Cs3YAc2O6 (C2/m) by ML-r2SCAN meta-GGA -> ε(0) 22.2
Sr₂CaCuCr₂F₁₄ (C2/c) by ML-r2SCAN+U and HSE06 -> ε(0) 8.0
Rb3AcV2O8 (P-3m1) by ML-r2SCAN meta-GGA -> ε(0) 12.2
BeMg₂O₃ (Cc) by ML-HSEsol -> ε(0) 6.9
Bi₂Ge₃O₉ (P6₃/m) by ML-HSE06 hybrid DFT -> ε(0) 10.9
RbYSe₂ (R3̄m) by ML-r2SCAN and r2SCAN+rVV10 -> ε(0) 10.9
SrRh₂Se₄ (R3̄m) by ML-r2SCAN meta-GGA -> ε(0) 20.4
Mg₂Mn₃Cr₃CuO₁₅ (P2₁) by ML-r2SCAN and HSE06 -> ε(0) 13.4